Crystal	Space group	Functional	Result
tetragonal GdLa23O32Cl8	No. 99	ML-DFT-r2SCAN	bulk modulus K 73 GPa
film of La3Se4 on BAs (110)	-	ML-DFT-r2SCAN	energy per unit interface area 0.90 J/m²